ML-r2SCAN gives SrZr₃Al₄Si₈Ge₄ in Pmmm a bare plasma frequency ω_pl of 4.09 eV.
ML-r2SCAN predicts that Lu₃Hf₂N₅ in P3̄m1 has a bare plasma frequency ω_pl of 4.82 eV.